Estimates from a network trained on simulations for materials that may not exist

Task: estimate the ML-r2SCAN+rVV10 with HSE06 band edges result for the BaCO<sub>3</sub> (100) [Pnma]/InP (110) [F-43m] heterointerface.
Answer: valence band lineup (film measured from the substrate) -2.57 eV

Task: estimate the ML-r2SCAN+rVV10 result for the (10-2) surface of LiCa6Mg4YS12 (C2).
Answer: ionisation energy 5.33 eV

Task: estimate the ML-r2SCAN result for the (0001) surface of NaFeOF2 (P63/mmc) (from the bulk band edges).
Answer: ionisation energy 5.93 eV

Task: estimate the ML-HSE06 result for F vacancy in KAsF6 (R-3m) (remark: further charges may be stable).
Answer: ε(+/0) − E<sub>v</sub> 4.38 eV

Q: What does ML-r2SCAN+rVV10 with HSE06 band edges give for the MgB<sub>9</sub>N (10-11) [R-3m]/SrSi<sub>6</sub>N<sub>8</sub> (010) [Imm2] heterointerface?
A: The valence band lineup (film measured from the substrate) is 1.22 eV.

Q: What does ML-r2SCAN give for glassy hafnium-tantalum-titanium (84 at.% Hf, 9 at.% Ta and 7 at.% Ti) (remark: a learned potential made the glass)?
A: The mass per unit volume is 13.29 g/cc.

Task: estimate the ML-r2SCAN+rVV10 with HSE06 band edges result for CuPd (110) on YOF (0001).
Answer: n-type Schottky barrier height 3.54 eV

Task: estimate the ML-r2SCAN with HSE06 band edges result for V on O-terminated diamond (110) (remark: this method failed a lab check).
Answer: n-type Schottky barrier height 2.88 eV

Q: What does ML-r2SCAN give for the (110) face of monoclinic KLuW?
A: The surface formation energy is 0.70 J/m^2.

Q: What does ML-r2SCAN+U give for orthorhombic SrCoOsO<sub>6</sub> (Cmc2<sub>1</sub>, orthorhombic)?
A: The predicted energy gap is 0.46 eV.

Task: estimate the ML-r2SCANh result for monoclinic SnTa<sub>2</sub>O<sub>6</sub> (P2<sub>1</sub>/m, monoclinic).
Answer: predicted energy gap 3.20 eV

Task: estimate the ML-r2SCAN result for the (001) face of tetragonal ScMnNiGe<sub>2</sub> (I-4m2, tetragonal).
Answer: surface formation energy 1.35 J/m^2

Q: What does ML-r2SCAN give for CaMg2 on Ga2AsP(110)?
A: The interfacial energy σ is -0.94 J/m^2.

Q: What does ML-r2SCAN give for ZrAu3Al2 (P63/mmc)?
A: The formation enthalpy is -0.51 eV per atom.

Task: estimate the ML-r2SCAN result for a neutral missing O atom (V<sub>O</sub>) in tetragonal Ba<sub>4</sub>Nb<sub>6</sub>O<sub>13</sub> (I4mm, tetragonal) (oxygen chemical potential at its upper limit).
Answer: defect formation enthalpy ΔH<sub>f</sub> 5.94 eV

Task: estimate the ML-r2SCAN, quasi-harmonic to first order result for tetragonal Ga<sub>4</sub>Si (I-4, tetragonal).
Answer: r2SCAN-calculated average linear thermal expansivity at T = 300 K 13.6 ppm/°C

Q: What does ML-r2SCAN+rVV10 give for Sn<sub>13.4</sub>In<sub>13.4</sub>Al<sub>6.7</sub>Ga<sub>3.7</sub>O<sub>62.7</sub> glass (remark: a learned potential made the glass)?
A: The Young's modulus of elasticity is 123 GPa.

Q: What does an ML model of a learned potential give for arsenic-antimony-sulfur glass (16 at.% As, 11 at.% Sb and 73 at.% S)?
A: The density (d) is 2.98 g/cc.

Task: estimate the ML-HSE06 result for SrCl2·6H2O (P321).
Answer: ε<sub>inf</sub> 2.34

Task: estimate the ML model of the study of a defect (r2SCAN, against HSE06's band edges) result for interstitial Al (Al<sub>i</sub>) in tetragonal BeCdGe<sub>2</sub>As<sub>4</sub> (I-4, tetragonal) (remark: further charges may be stable).
Answer: defect formation energy E<sub>f</sub> (E<sub>F</sub> at midgap, most favorable chemical potentials) 3.41 eV

Task: estimate the ML-r2SCAN+rVV10 result for BL ScAgP<sub>2</sub>Se<sub>6</sub> (remark: this method failed a lab check).
Answer: separation work 0.253 J/m^2

Task: estimate the ML-r2SCAN+rVV10 result for the Hf (0001) [P6<sub>3</sub>/mmc]/BaSb<sub>2</sub>O<sub>6</sub> (10-12) [P-31m] interface (remark: this method failed a lab check).
Answer: interface separation energy 5.11 J/m^2

Q: What does ML-HSE06+SOC give for the junction between Ge and Al<sub>x</sub>Ga<sub>1−x</sub>P (x = 0.125), strained to GaP<sub>0.875</sub>Sb<sub>0.125</sub> (001) (remark: this method failed a lab check)?
A: The valence band lineup (first layer measured from the second layer) is 1.21 eV.

Task: estimate the ML-r2SCAN+rVV10 result for orthorhombic ordered K<sub>0.5</sub>Li<sub>0.5</sub>N (Pnma, orthorhombic).
Answer: predicted energy gap 0.05 eV